Estimates for ideal, clean interfaces

Task: estimate the estimated r²SCAN+rVV10 result for NbGe2 (10-11) on BeS (110) (remark: this method failed a lab check: work of separation).
Answer: work per unit area to separate the interface into two free surfaces 0.8 J m⁻²